| crystal | space group | system | method | remark | result |
|---|---|---|---|---|---|
| SnIr$_2$Sb$_4$Te | Pnnm | - | ML-r2SCAN meta-GGA | - | bulk elastic modulus 103 GPa |
| YGa2 on AlGaN2(10-10) | - | - | ML-r2SCAN meta-GGA | - | interfacial energy 1.01 J m-2 |
| Mg (0001) coating on AlF$_3$ (11−20) (rhombohedral trifluoride type) | - | - | ML-r²SCAN+rVV10 | this method failed a lab check | work of separation W$_{sep}$ 0.37 J m-2 |
| crystalline VWN$_2$ gate electrode on HfO$_2$ | - | - | ML-r2SCAN meta-GGA | a learned potential made the glass; this method failed a lab check | EWF 3.91 eV |
| Pd$_2$Zr$_3$N (010) | Cmmm | - | ML-r2SCAN meta-GGA | - | surface energy per unit area 1.67 J m-2 |
| non-crystalline 38.4Ta$_2$O$_5$–21.6Al$_2$O$_3$–40ZrO$_2$ (mol%) | - | - | ML-r²SCAN+rVV10 | a learned potential made the glass | formation energy per atom -3.22 eV per atom |
| WMnRa$_2$O$_6$ (111) | Fm-3m | from the bulk band edges | ML-HSE06 hybrid DFT | - | ionisation energy 4.01 eV |
| InLiSiS$_4$ | I-4 | - | ML-HSE06 hybrid DFT | - | high-frequency dielectric constant ε$_∞$ 4.52 |
| junction between Al$_{0.1875}$Ga$_{0.8125}$As$_{0.8125}$P$_{0.1875}$ and AlP (substrate: GaP(001)) | - | - | ML-HSE06+SOC | this method failed a lab check | conduction band offset of AlP with respect to Al$_{0.1875}$Ga$_{0.8125}$As$_{0.8125}$P$_{0.1875}$ -0.55 eV |
| CoSi on amorphous ZrO2 | - | - | ML-r2SCAN meta-GGA | a learned potential made the glass; this method failed a lab check | EWF 4.13 eV |
| SrNi(SO4)2 | Cc | - | ML-HSE06 hybrid DFT | - | high-frequency dielectric constant ε$_∞$ 2.64 |
| Ti$_4$GeC$_2$As | P-6m2 | - | ML-r2SCAN meta-GGA | - | E$_f$ -0.96 eV per atom |